Neural-network predictions for materials that may not exist (not first-principles results).

Ag₃(AsI₄)₂ (P2₁/c)
functional: ML-r2SCAN shifted to the HSE06 gap
zero-frequency electronic refractive index: 2.78

Mg₇Bi₉Ir₇S₂₄ (C2/m)
functional: ML-r2SCAN
maximum phonon frequency: 392 cm-1

SrO₂ (I4/mmm)
functional: ML-r2SCANh, of the electrons alone, at long wavelengths
refractive index anisotropy (Δn): 0.089

ErAu₂/diamond (001) contact
functional: ML-r2SCAN with HSE06 band edges
remark: this method failed a lab check; 4f levels left out
φBp: 0.99 eV

Mg9Ti4Cu15Rh3W (P4/mmm)
functional: ML-r2SCAN
Fermi-surface rms average of vF: 3.63 ×10⁵ m/s

Sc₃P₂Te (P3̄m1)
functional: ML-r2SCAN+rVV10
bulk/shear modulus ratio: 1.46

Y₈AsP₃O₃ (R3̄m)
functional: ML-r2SCAN+rVV10
ρ0 × λ: 29.1 ×10⁻¹⁶ Ω m²

Ca₂PtZn₃Al₄ (Immm)
functional: ML-r2SCAN
ρ0 × λ: 13.7 ×10⁻¹⁶ Ω m²

Li3In5Mo10O36 (C2)
functional: ML-HSE06
estimated SOC-corrected band gap: 1.80 eV

Mg3TiNi4Te2 (P4/nbm)
functional: ML-r2SCAN
Fermi-level density of states: 0.516 per eV per atom

NaSr5GeSe5 (P-42m)
functional: ML-r2SCAN
second-order elastic constant C33: 76 GPa

LiCu₂H₃S₂O₁₀ (C2/m)
functional: ML-r2SCAN
estimated minimum direct energy gap: 1.46 eV